Estimates, from a fitted model

compound | ML-estimated band gap [electron volts]
Sn₂SbS₁.₆Se₀.₄I₃ | 1.55
Sr₂V₀.₉Ca₀.₁N₃ | 1.96
Ga₀.₉₃Hg₀.₀₇Sb₀.₉₅Te₀.₀₅ | 0.62
KSe₄SiSm [P2₁, #4] | 2.60
Rb4Ti3Se14 | 1.43
BaPd0.98Pt0.02Se2O6 | 2.52
Ba₂Si₀.₃Ge₀.₇S₄ | 3.25
Er₂Ga₄O₉ | 4.77